| crystal | space group | functional | largest phonon frequency in the Brillouin zone [cm⁻¹] |
|---|---|---|---|
| orthorhombic SiBF4 | Pnma, no. 62 | ML-r2SCAN | 1290 |